# Neural-network predictions for real and hypothetical materials

crystal & symmetry & case & functional & remark & result \\
\hline
monoclinic SrTmF5 (strontium thulium fluoride) & C2/c & - & ML-r²SCANh & without LO-TO splitting & top zone-centre optical mode 481 cm-1 \\
orthorhombic KNaLiP7 (potassium sodium lithium phosphide) & P212121 & (102) slab & ML-r²SCAN & - & surface energy 0.26 J/m² \\
amorphous As70Mg30 oxynitride with 21% N & - & - & ML-HSE06 & a learned potential made the glass & predicted electronic gap counting tail states 3.64 eV \\
crystalline Zr on amorphous HfSiO4 & - & - & ML-r²SCAN & a learned potential made the glass; this method failed a lab check & effective work function 3.91 eV \\